A fitted model's guesses for possibly hypothetical materials (not simulated directly):

Formula	Functional	Result
Cmc21 SrBi2Ta2O9(100) on F-43m CdS(110)	ML-r2SCAN+rVV10	interfacial dipole 0.48 eV
melilite-type MnBa₂Ge₂O₇	ML-HSE06	spontaneous magnetization 0.000 T